Crystal & Symmetry & Method & Remark & Result \\
\hline
orthorhombic CoMo(112) & #59 & ML-r²SCAN & - & E$_{vac}$ − E$_F$ 4.69 eV \\
Ti$_5$Sn$_3$ on Ga$_2$AsSb (110) & - & ML-r²SCAN with HSE06 band edges & this method failed a lab check & Schottky barrier Φ$_n$ 0.06 eV \\
monoclinic Ag$_2$F$_6$Sc & #15 & ML-r²SCAN & - & bare plasma frequency ω$_{pl}$ 0.73 eV \\
Ga2AlAs3 & Cmc21 & ML-r²SCAN & - & electronic part of the relative permittivity at the r²SCAN level 10.2 \\
a-InSiS (atomic ratio In:Si:S = 28:42:30) & - & ML-r²SCAN with HSE06's shift & a learned potential made the glass; this method failed a lab check & predicted optical band gap (Tauc) 0.95 eV \\
a-Si$_{12.2}$Al$_{10.4}$Hf$_{8.3}$La$_5$O$_{64.1}$ & - & ML-r²SCAN+rVV10 & a learned potential made the glass & formation energy -3.33 eV/atom \\
orthorhombic Mo$_2$P$_2$Sb$_3$ & #25 & ML-r²SCAN+rVV10 & - & E$_{form}$ -0.23 eV/atom \\
a-In$_{29.4}$Si$_{6.6}$Ga$_{2.7}$O$_{61.3}$ & - & ML-r²SCAN+rVV10 & a learned potential made the glass & formation energy -2.02 eV/atom \\
orthorhombic Fe$_4$Ge$_2$Sc & #58 & ML-r²SCAN & - & E$_{form}$ -0.26 eV/atom \\
Nb$_2$Se$_3$ on AlGaN$_2$ (000-1) & - & ML-r²SCAN & - & specific interface energy γ$_i$ 1.69 J/m2 \\
rhombohedral Mg$_3$Ru$_4$Sb(10-11) & #166 & ML-r²SCAN & - & E$_{vac}$ − E$_F$ 3.91 eV \\
cubic CsBr (110)/trigonal SrSb$_2$O$_6$ (11-20) & - & ML-r²SCAN+rVV10 with HSE06 band edges & - & valence band step from the substrate to the film 1.10 eV \\